amorphous ZrO2–crystalline HfW interface
functional: ML-r2SCAN meta-GGA
remark: a learned potential made the glass
work of separation W_sep without relaxation: 4.34 J m⁻²

Au3Ru on amorphous Al2O3
functional: ML-r2SCAN meta-GGA
remark: a learned potential made the glass
work of separation W_sep without relaxation: 0.58 J m⁻²